Estimates for ideal, clean interfaces

ML-r2SCAN+rVV10 predicts that the NbRu(111)/TiGe2(111) interface has a W_sep of 4.03 J/m^2.
ML-r2SCAN+rVV10 gives the SrMg(111)/ScSb(100) interface a W_sep of 1.19 J/m^2.
ML-r2SCAN+rVV10 predicts that the HfB2(0001)/Ni2B(110) interface has a W_sep of 5.31 J/m^2.
ML-r2SCAN+rVV10 gives Nb(110) bonded to RuO2(101) (rutile structure) (remark: this method has passed no lab check, and failed one on pairs that react) a W_sep of 4.75 J/m^2.
ML-r2SCAN+rVV10 predicts that P-3m1 La2O3(01-11) on Fm-3m Cs2SnCl6(111) has a W_sep of 0.49 J/m^2.
ML-r2SCAN+rVV10 gives Pnma PtSi(011) on P6/mmm NbAu2(10-10) a W_sep of 3.34 J/m^2.
ML-r2SCAN+rVV10 gives the KZnF3(110)/K2SnCl6(110) interface a W_sep of 0.28 J/m^2.
ML-r2SCAN+rVV10 predicts that the Pd(110)/Nb3B2(100) interface has a W_sep of 5.55 J/m^2.
ML-r2SCAN+rVV10 gives F-43m CdS(110) on Ia-3 La2O3(110) a W_sep of 1.2 J/m^2.
ML-r2SCAN+rVV10 predicts that I4/mmm In(101) on Fd-3m SrPd2(100) has a W_sep of 2.22 J/m^2.
ML-r2SCAN+rVV10 predicts that the YPtSb(110)/GdScO3(100) interface has a W_sep of 1.16 J/m^2.
ML-r2SCAN+rVV10 gives the NiS(11-20)/InTe(111) interface a W_sep of 1.07 J/m^2.
ML-r2SCAN+rVV10 gives the Mo2N(001)/HfGe2(001) interface a W_sep of 2.66 J/m^2.
ML-r2SCAN+rVV10 gives Im-3m Na(110) on Pnma IrSi(010) a W_sep of 1.65 J/m^2.
ML-r2SCAN+rVV10 predicts that the PtS2(0001)/rhombohedral GeTe(11-20) interface has a W_sep of 0.34 J/m^2.
ML-r2SCAN+rVV10 predicts that P6/mmm YSi2(11-20) on P213 PtAl(110) has a W_sep of 2.74 J/m^2.
ML-r2SCAN+rVV10 gives P2/c InNbO4(010) on I-4 ZnGa2Se4(001) a W_sep of 0.86 J/m^2.
ML-r2SCAN+rVV10 predicts that the Pt2Ge3(100)/LaPd3(100) interface has a W_sep of 3.4 J/m^2.
ML-r2SCAN+rVV10 gives CoAl(110) bonded to Ta-terminated TaN(0001) (tungsten carbide structure) (remark: this method has passed no lab check, and failed one on pairs that react) a W_sep of 5.15 J/m^2.
ML-r2SCAN+rVV10 gives the cubic CdS(110)/AgGaSe2(103) interface a W_sep of 0.53 J/m^2.
ML-r2SCAN+rVV10 gives the SrF2(111)/SmSI(0001) interface a W_sep of 0.21 J/m^2.
ML-r2SCAN+rVV10 gives the SrMg(110)/PtTe2(0001) interface a W_sep of 1.34 J/m^2.
ML-r2SCAN+rVV10 gives the TiGa3(112)/Ta2C(0001) interface a W_sep of 4.13 J/m^2.
ML-r2SCAN+rVV10 predicts that Fm-3m YSe(100) on P6/mmm TaB2(0001) has a W_sep of 2.68 J/m^2.